Properties predicted by machine learning for real and hypothetical materials (not first-principles results).

ML-r²SCAN+rVV10 predicts that KRbAg₂HfTe₄ [#3] has a formation energy of -0.83 eV atom⁻¹.

ML-r²SCAN+rVV10 gives a body-centered tetragonal In (101)/rhombohedral Bi (0001) stack (remark: this method failed a lab check) a W_sep of 0.60 J/m2.

ML-r²SCAN+D4 gives the (0 1 0) TbGeTe₃ surface [#14] a surface formation energy of 0.36 J/m2.

ML-HSE06 on a learned potential's paths gives copper diffusing interstitially in SrCuScTe₂Se [#63] (ion charge: 1, path: the easiest) an activation barrier for hopping of 0.40 eV.

ML-DFT-HSE06 gives a vanadium-for-magnesium substitution in ordered Mg₀.₂₅Hg₀.₇₅Te [#215] (remark: further charges may be stable) a donor level (+/0) above E_v of 0.53 eV.

ML-r²SCAN+rVV10 gives a tetragonal TaMoN (001)/bcc Mo (100) stack (remark: this method failed a lab check) a W_sep of 4.59 J/m2.

ML-DFT-r2SCAN predicts that Ca2YAg2 [P4/mbm] has a bulk modulus of 41.7 GPa.

ML-RPBE predicts that the (2 0 1̄) La₄SmTbTa₂N₈ surface [#5] has a ΔE_O (RPBE) of -1.45 eV.

ML-DFT-HSE06 gives Mg₂MoSe₃ [#12] a predicted band gap of 1.69 eV.

ML-r²SCAN+rVV10 predicts that Mg₁₂HgZn₂₃O₃₆ [#8] has a bulk modulus of 144 GPa.

ML-r²SCAN with HSE06 band edges gives a native oxygen interstitial in Y₂MoO₆ [#19] (remark: further charges may be stable) a donor level (+/0) above E_v of 1.62 eV.

ML-r²SCAN+rVV10 predicts that the interface between Ru (0001) and BaO-terminated BaTiO₃ (001) (remark: this method failed a lab check) has a W_sep of 0.68 J/m2.

ML-DFT-r2SCAN gives a-Si₀.₅₄Sr₀.₃₂Mg₀.₁₄O₁.₅₄ (remark: a learned potential made the glass) a predicted electronic gap counting tail states of 4.33 eV.

ML-DFT-r2SCAN gives Zr₄LiC₂S [#12] a formation energy of -1.00 eV atom⁻¹.

an ML model of a dielectric-dependent hybrid+SOC gives the junction between Ba₀.₅Ca₀.₅Hf₀.₂₅Ti₀.₇₅O₃ and K₀.₅Na₀.₅NbO₃, strained to SrHfO₃ (001) (remark: this method failed a lab check) a valence band step from K₀.₅Na₀.₅NbO₃ to Ba₀.₅Ca₀.₅Hf₀.₂₅Ti₀.₇₅O₃ of -0.15 eV.

ML-DFT-r2SCAN gives Ta4V4WO20 [P21/c] an electron effective mass m* of 3.2 m_0.